# Estimates from a network trained on simulations for materials that may not exist (not first-principles results)

We ran ML-r2SCAN+rVV10 on IrSe6Cl3 (R-3c) and found that its average lattice thermal conductivity κL at 300 K without isotope scattering (Boltzmann transport equation, r2SCAN) is 1.5 W/(m K).
When Pb3O2(OH)2 (P-421c) is calculated with ML-DFT (PBEsol), the B0 is 28 GPa.
We ran ML-r2SCAN+rVV10 on amorphous 57.5SnO2·10.5B2O3·21CaO·11HfO2 (remark: a learned potential made the glass) and found that its density is 5.7 g/cm³.
When gallium bismide (F-43m) is calculated with ML-DFT (PBEsol), the modulus of rigidity (G) is 23 GPa.